Machine-learning estimates, not calculations

cubic V(100)/tetragonal CaHBr(001) interface | ML-r2SCAN+rVV10 (remark: this method failed a lab check: work of separation) | work of interfacial separation: 0.38 J/m2
hexagonal WN(10-12)/TaN(10-10) (P-6m2) interface | ML-r2SCAN+rVV10 | work of interfacial separation: 3.7 J/m2
Pnma Na2S5(011) on Fm-3m CaO(100) | ML-r2SCAN+rVV10 | work of interfacial separation: 0.29 J/m2
cubic Rh(111)/rhombohedral ScAlCO(01-12) interface | ML-r2SCAN+rVV10 (remark: this method failed a lab check: work of separation) | work of interfacial separation: 2.02 J/m2
Cd(0001) on a Pd-terminated PdCoO2(0001) substrate | ML-r2SCAN+rVV10 (remark: this method has passed no lab check, and failed one on pairs that react) | work of separation (WoS): 3.11 J/m2
orthorhombic NiSb2(010)/InSe(0001) (P63/mmc) interface | ML-r2SCAN+rVV10 (remark: this method failed a lab check: work of separation) | work of interfacial separation: 0.26 J/m2
rhombohedral ZnPtF6(01-12)/orthorhombic BaBr2(001) interface | ML-r2SCAN+rVV10 | work of interfacial separation: 0.37 J/m2
cubic ZrC(100)/tetragonal In(001) interface | ML-r2SCAN+rVV10 | work of interfacial separation: 1.64 J/m2
Fm-3m Ni(100) on P-6m2 ZrTe(11-20) | ML-r2SCAN+rVV10 | work of interfacial separation: 2.88 J/m2
tetragonal Mo2N(001)/tetragonal CsAgO(110) interface | ML-r2SCAN+rVV10 (remark: this method failed a lab check: work of separation) | work of interfacial separation: 1.08 J/m2
tetragonal Y2BiO2(101)/tetragonal NbPd3(112) interface | ML-r2SCAN+rVV10 | work of interfacial separation: 1.93 J/m2
cubic VN(100)/hexagonal VP(10-10) interface | ML-r2SCAN+rVV10 | work of interfacial separation: 1.1 J/m2